Values estimated by a neural network for materials that may not exist (not simulated directly):

1. KGaTeO₅ in C2/c: ML-r²SCAN shifted to the HSE06 gap estimated optical absorption onset relative to E_g 0.621 eV
2. Ti₃Ni₂Ge₄ in C2/m: ML-DFT-r2SCAN K 146 GPa
3. Na5Li5Ta2O10 in R3m: ML-DFT-r2SCAN elastic stiffness constant C11 175 GPa
4. Sr₃Sb₂S₇ in C2/c: ML-r²SCAN + spin-orbit coupling conduction-band spin-splitting coefficient α 0.0000 eV Å
5. Cr₄GaSn in P4/mmm: ML-DFT-r2SCAN average speed of sound 3.45 km/s
6. Tc₂B₃Ge in R3̄m: ML-DFT-r2SCAN density 7.97 g/cm³
7. Sr₂Pt₅Ge₅ in Pmmm: ML-DFT-r2SCAN reflectance at 650 nm 55.8 %
8. SrZr₂Mo₇Pd₆ in P4/mmm: ML-DFT-r2SCAN ⟨ε_2^inter⟩ (800–2500 nm) 46.6